Machine-learning estimates, not calculations

| Compound | Space group | Case | Theory | Remark | Result |
|---|---|---|---|---|---|
| monoclinic HfO2 | - | Te_O substitution next to a H_i interstitial | ML-estimated HSE06 | shallow levels aren't counted | +5/+3 thermodynamic level (from VBM) 1.05 eV |
| silicon | - | B-on-Si substitution and the F-on-Si substitution on neighbouring sites | surrogate HSE06 | shallow levels aren't counted | transition level above valence band (+1/0) 0.75 eV |
| monoclinic ZrO2 | - | Cd on Zr's site next to Fe on Zr's site | ML-HSE06 | shallow levels aren't counted | -2/-3 thermodynamic level (from VBM) 1.76 eV |
| bixbyite In2O3 | - | nearest-neighbor pair of S substituting for O and Ge on the In site | ML-estimated HSE06 | shallow levels aren't counted | +3/+1 ionization level above the VBM 1.32 eV |
| monoclinic Ga2O3 | - | interstitial C next to interstitial Ga | surrogate HSE06 | shallow levels aren't counted | transition level above valence band (+4/+3) 1.75 eV |
| sapphire (Al2O3) | - | Sn-on-Al substitution in the first coordination shell of Y occupying one Al site | ML-HSE06 | shallow levels aren't counted | ε(-1/-2) − E_V 8.04 eV |
| quartz (SiO2) | P3221 | B substituting for Si with As on the Si sublattice as its nearest neighbour | ML-predicted HSE06 | shallow levels aren't counted | position of the +1/0 level above the VBM 0.73 eV |